Learned estimates of DFT results for real and hypothetical materials:

Crystal  Space group  Case  Method  Remark  Result
FeSc2Te4  Fd-3m  -  ML-r2SCAN shifted to the HSE06 gap  -  onset of direct absorption at 1 per μm 1.35 eV
Ru₃Sn  Pm-3n, No. 223  -  ML-r2SCAN  -  vibrational free energy (50 K) 29.4 meV/atom
Fe₃Ir₂Si₃  Cmme, No. 67  -  ML-r2SCAN  -  lead of parallel spins over the best other order -11 meV per magnetic atom
NiRh2Pt  Pmm2  -  ML-r2SCAN  -  states at Fermi level with spin-orbit coupling 1.29 per eV per atom
cubic La₂O₃(110)/tetragonal CuBS₂(101) junction  -  -  ML-r2SCAN+rVV10  -  interface dipole -2.16 eV
Sr₄Ta₂O₉  P6₃/m, No. 176  tungsten atom occupying a tantalum lattice site (W_{Ta})  ML-r2SCAN with HSE06 band edges  further charges may be stable  transition level below conduction band (0/-1) 1.21 eV
Ca4Pd9Ga5  R-3m  -  ML-r2SCAN  -  interband ε2 (1.25 eV) 24.8
H₈Au₂C₂Br₃Cl₃  Pm, No. 6  -  ML-r2SCAN+U+rVV10 shifted to the HSE06 gap  -  Abbe number 10.0
TlGdTe₂  R-3m, No. 166  -  ML-r2SCAN+rVV10  -  elastic constant (C33) 56 GPa
Ir₃VS₄  P-43m, No. 215  -  ML-r2SCAN  -  volume 19.2 Å³/atom
Ca₄InSi₃  Pmm2, No. 25  -  ML-r2SCAN  -  cohesive energy 3.68 eV/atom
C8H11Cl2OPtS  P-1  -  ML-r2SCAN + spin-orbit coupling  -  conduction spin splitting 0.0 meV
AlCrPtAuO6  C222  -  ML-r2SCAN+U  -  interband ε2 (3 eV) 3.85
BaLi3CaNbN4  Pnnm  -  ML-r2SCAN  -  electron mass (along c) 1.18 m_e
AgIn(TiO₃)₂  C2/c, No. 15  -  ML-r2SCAN shifted to the HSE06 gap  -  Abbe number 26.4
Mn₄La₃  I4/mmm, No. 139  -  ML-r2SCAN  -  Young's modulus 56 GPa
LaAsSe  Pnma  -  ML-r2SCAN  -  wavelength (dip in reflectance) 511 nm
Ca2AlSbO6  P4mm  -  ML-r2SCAN  -  electron mass (along c) 0.49 m_e
TiRuRhSc  F-43m  -  ML-r2SCAN  -  Debye temperature of the mean phonon frequency 381 K
Rb₆Mg₃Ge₄Te₁₂PtS  P-1, No. 2  -  ML-r2SCAN shifted to the HSE06 gap  -  refractive index at 589 nm (along c) 2.90
HgZn₃Se₄  Pmn2₁, No. 31  -  ML-r2SCAN  -  vibrational free energy (1000 K) -459 meV/atom
La₄PtGeO  Cmcm, No. 63  -  ML-r2SCAN  -  interband ε2 (0.5 eV) 34.4
titanium monotelluride  P6₃/mmc, No. 194  -  ML-r2SCAN  -  longitudinal sound speed 4.43 km/s
Ba2CaIrO6  Fm-3m  -  ML-r2SCAN  -  vibrational free energy (200 K) 38.8 meV/atom